Machine-learning estimates, not calculations

GaAs(111)B [F-43m]/NaYS2(0001) [R-3m] junction; ML-estimated r2SCAN+rVV10; separation work: 0.78 J m⁻²
Pt5Se4(001) [P21/c]/NbIr3(100) [Pm-3m] junction; ML-estimated r2SCAN+rVV10; separation work: 2.95 J m⁻²
Fddd RuGa2(111) on Immm Li2PdO2(001); ML-estimated r2SCAN+rVV10; separation work: 1.25 J m⁻²
TaB(001) [Cmcm]/Cu3Sn(021) [Pmmn] junction; ML-estimated r2SCAN+rVV10; separation work: 3.63 J m⁻²
HoHg(100) [Pm-3m]/Y2Ti2O7(100) [Fd-3m] junction; ML-estimated r2SCAN+rVV10 (remark: this method failed a lab check: work of separation); separation work: 2.54 J m⁻²
Mg(0001) [P63/mmc]/MnSb(10-11) [P63/mmc] junction; ML-estimated r2SCAN+rVV10; separation work: 1.62 J m⁻²
P-6m2 MoP(10-11) on R-3m CaCN2(01-12); ML-estimated r2SCAN+rVV10 (remark: this method failed a lab check: work of separation); separation work: 0.95 J m⁻²
Ir(100) [Fm-3m]/Cu2CdSiTe4(001) [I-42m] junction; ML-estimated r2SCAN+rVV10 (remark: this method failed a lab check: work of separation); separation work: 2.73 J m⁻²
ThCl4(100) [I41/amd]/Cs2O(0001) [R-3m] junction; ML-estimated r2SCAN+rVV10; separation work: 0.31 J m⁻²
La(111) in contact with Si-terminated La2SiO5(010) (X1 oxyorthosilicate type); ML-estimated r2SCAN+rVV10 (remark: this method failed a lab check: a work of adhesion's change between two substrates); ideal work of separation (W_sep): 1.14 J m⁻²
PtAl(111) [P213]/Sr2NBr(0001) [R-3m] junction; ML-estimated r2SCAN+rVV10 (remark: this method failed a lab check: work of separation); separation work: 0.42 J m⁻²
BaSiN2(010) [Cmce]/Pb2O3(100) [P21/c] junction; ML-estimated r2SCAN+rVV10; separation work: 0.87 J m⁻²